Estimates for ideal, clean interfaces

According to ML-predicted r2SCAN+rVV10, Im-3m Nb(110) on Fd-3m NdPt2(110) has a work of separation of 3.85 J m-2.

At the ML-predicted r2SCAN+rVV10 level, Cmcm YGe(010) grown on Fm3̄m Co(110) shows a work of separation of 2.96 J m-2.

According to ML-predicted r2SCAN+rVV10, Fm3̄m LaMg₃(110) grown on Fm3̄m VH₂(110) has a work of separation of 2.35 J m-2.

According to ML-predicted r2SCAN+rVV10, P4/nmm LaOF(001) grown on P6₃/mmc WSe₂(0001) has a work of separation of 0.33 J m-2.

According to ML-predicted r2SCAN+rVV10, Pnma Ir₃Si₄(100) grown on Pmmn CuTe(001) has a work of separation of 0.84 J m-2.

According to ML-predicted r2SCAN+rVV10, Pm3̄m HfIr₃(110) grown on P4/mmm FePd(001) has a work of separation of 6.05 J m-2.

According to ML-predicted r2SCAN+rVV10, P4/mmm PdHg(101) grown on P2₁/m In₆S₇(001) (remark: this method failed a lab check: work of separation) has a work of separation of 0.63 J m-2.

According to ML-predicted r2SCAN+rVV10, I4̄2d AgGaSe₂(101) grown on I4̄2m Cu₂CdSnTe₄(001) has a work of separation of 0.38 J m-2.

According to ML-predicted r2SCAN+rVV10, Fm3̄m NdSe(100) grown on R3̄c CaCO₃(101̄4) (remark: this method failed a lab check: work of separation) has a work of separation of 0.73 J m-2.

According to ML-predicted r2SCAN+rVV10, C2/m Sr2Ru3O10(10-1) on P-6m2 NbN(10-10) has a work of separation of 1.59 J m-2.

According to ML-predicted r2SCAN+rVV10, Im3̄m V(100) grown on Pmmm KAuO₂(010) (remark: this method failed a lab check: work of separation) has a work of separation of 0.32 J m-2.

At the ML-predicted r2SCAN+rVV10 level, a Ba(110) coating on CeO₂(111) (remark: this method failed a lab check: a work of adhesion's change between two substrates) shows a work of separation of 2.04 J m-2.